Estimates, from a fitted model

Yes — the room-temperature ML-estimated band gap E_g of Cs5CdSiAsSe7 is 1.9 eV.
Yes — the room-temperature ML-estimated band gap E_g of Pb0.5Sn0.5Se is 0.27 eV.